{"compound": "Nb4AlC2P", "space_group": "P-6m2", "method": "ML-DFT (r2SCAN)", "predicted electronic band gap [eV]": 0.00}